Estimates, from a fitted model

# ML-estimated band gap [eV]; ML-estimated bulk modulus K [GPa]
CsScAl<sub>6</sub>Se<sub>2</sub>O<sub>15</sub>: 5.31 80
AlP<sub>0.98</sub>N<sub>0.02</sub>: 2.37 90
Na0.26K0.74AsSe2: 1.93 17
CsLiBr1.9I0.1 (P4/nmm): 6.46 16
Li<sub>2</sub>GeSi<sub>3</sub>O<sub>9</sub>: 7.01 90
CaBiSO: 1.33 55
Ni2W3O8: 1.86 190
Ga<sub>0.96</sub>Cu<sub>1.04</sub>S<sub>2.7</sub>: 1.81 58
In<sub>3</sub>SbBr<sub>6</sub>: 2.57 14
Ag<sub>0.2</sub>Ba<sub>1.8</sub>O<sub>11</sub>Te<sub>2</sub>V<sub>2</sub>: 2.59 49
NaTe: 1.14 18
AgTl2OsF6: 1.62 48
LiTlS<sub>2</sub>: 2.16 37
Cs₇Hg₃PdI₂Br₁₃: 2.12 12
GaAs0.98Sb0.02: 1.32 73
LiBi0.2In0.8S2: 2.18 47